Estimated by a model fitted to DFT

An In substitutional on Zn adjacent to a P substitutional on Zn in ZnSe (zinc selenide) was studied in ML-predicted HSE06, where its binding energy (positive if they attract) (In_Zn(+1) + P_Zn(-1) → In_Zn–P_Zn(0)) equals 0.61 eV.
Pd at a substitutional site adjacent to S at a substitutional site in Si was studied in ML-HSE06, where its binding energy (positive if they attract) (Pd_Si(-1) + S_Si(+1) → Pd_Si–S_Si(0)) equals 1.72 eV.
Sb at a substitutional site adjacent to the Be interstitial in Ge was studied in ML-predicted HSE06, where its binding energy (positive if they attract) (Fermi level at mid-gap) equals 0.34 eV.
An Al substitutional on In adjacent to a Sn substitutional on Ga in InGaZnO₄ (indium gallium zinc oxide) (P2/m, No. 10) (ordered arrangement of the alloy atoms) was studied in ML-predicted HSE06, where its binding energy (positive if they attract) (Fermi level at the valence band's top) equals -0.02 eV.
A Si substitutional on O adjacent to a vacant O site in monoclinic HfO₂ was studied in estimated HSE06, where its binding energy (positive if they attract) (Fermi level at the host's own trapped hole's level) equals -2.11 eV.
A F substitutional on O adjacent to a Fe substitutional on Si in low quartz (SiO₂) was studied in ML-predicted HSE06, where its binding energy (positive if they attract) (between neutral defects) equals 5.48 eV.
A Na substitutional on Be adjacent to a Sb substitutional on Be in wurtzite BeO was studied in ML-estimated HSE06, where its binding energy (positive if they attract) (Na_Be(-1) + Sb_Be(-1) → Na_Be–Sb_Be(-2)) equals -0.13 eV.
Within ML-estimated HSE06, In on Ga's site next to a vacancy of N in wurtzite GaN (P63mc) is found to have a binding energy (positive if they attract) (Fermi level at mid-gap) of 0.57 eV.
Na on Al's site next to Zr on Al's site in rhombohedral LaAlO3 (R-3c) was studied in ML-HSE06, where its binding energy (positive if they attract) (Na_Al(+1) + Zr_Al(+1) → Na_Al–Zr_Al(+2)) equals 0.03 eV.
Within ML-HSE06, C on O's site next to Fe on Al's site in alpha-Al2O3 (R-3c) is found to have a binding energy (positive if they attract) (Fermi level at mid-gap) of 1.28 eV.
Within surrogate HSE06, a Hf substitutional on Y adjacent to a Ti substitutional on Y in C-type Y₂O₃ is found to have a binding energy (positive if they attract) (Hf_Y(0) + Ti_Y(-1) → Hf_Y–Ti_Y(-1)) of 0.29 eV.
An In substitutional on Hf adjacent to a S substitutional on O in HfSiO₄ (I4₁/amd, No. 141) was studied in ML-HSE06, where its binding energy (positive if they attract) (In_Hf(-1) + S_O(+2) → In_Hf–S_O(+1)) equals 1.25 eV.
Within ML-estimated HSE06, a C substitutional on N adjacent to the Mn interstitial in AlN (aluminum nitride) is found to have a binding energy (positive if they attract) (C_N(-1) + Mn_i(0) → C_N–Mn_i(-1)) of 0.4 eV.
Within estimated HSE06, a Sn substitutional on Ga adjacent to the Na interstitial in β-Ga₂O₃ is found to have a binding energy (positive if they attract) (Sn_Ga(+1) + Na_i(+1) + 2 e⁻ → Sn_Ga–Na_i(0)) of -0.27 eV.
An As substitutional on Ti adjacent to a vacant O site in rutile TiO₂ was studied in surrogate HSE06, where its binding energy (positive if they attract) (Fermi level at mid-gap) equals 0.26 eV.
Mg on Zn's site next to Mg on Zn's site in wurtzite ZnO (P63mc) was studied in ML-predicted HSE06, where its binding energy (positive if they attract) (Fermi level at the valence band's top) equals -0.01 eV.
Ga on Si's site next to interstitial Be in 4H-SiC (P63mc) was studied in ML-predicted HSE06, where its binding energy (positive if they attract) (Ga_Si(-1) + Be_i(0) → Ga_Si–Be_i(-1)) equals 0.17 eV.
Within ML-HSE06, Se on O's site next to a vacancy of Sr in tetragonal SrTiO3 (I4/mcm) is found to have a binding energy (positive if they attract) (Fermi level at the host's own trapped hole's level) of 1.64 eV.
A Br substitutional on N adjacent to a Nb substitutional on B in BN (F-43m, No. 216) was studied in estimated HSE06, where its binding energy (positive if they attract) (Br_N(0) + Nb_B(-1) → Br_N–Nb_B(-1)) equals 3.19 eV.
Within ML-predicted HSE06, an As substitutional on In adjacent to a vacant In site in InP (indium phosphide) is found to have a binding energy (positive if they attract) (As_In(+1) + v_In(-2) → As_In–v_In(-1)) of 1.47 eV.
A vacant Ge site adjacent to the Li interstitial in rutile GeO₂ was studied in estimated HSE06, where its binding energy (positive if they attract) (v_Ge(-1) + Li_i(+1) → v_Ge–Li_i(0)) equals 2.15 eV.
Within ML-estimated HSE06, a Cl substitutional on S adjacent to a P substitutional on S in tungstenite (WS₂) (P6₃/mmc, No. 194) is found to have a binding energy (positive if they attract) (Cl_S(+1) + P_S(-1) → Cl_S–P_S(0)) of 0.56 eV.
An Al substitutional on Si adjacent to a Fe substitutional on Zr in zircon (ZrSiO₄) was studied in ML-predicted HSE06, where its binding energy (positive if they attract) (Al_Si(-1) + Fe_Zr(+1) → Al_Si–Fe_Zr(0)) equals 0.68 eV.
Within ML-estimated HSE06, a Ca substitutional on In adjacent to a Ca substitutional on In in bixbyite In₂O₃ (Ia-3, No. 206) is found to have a binding energy (positive if they attract) (between neutral defects) of 0.9 eV.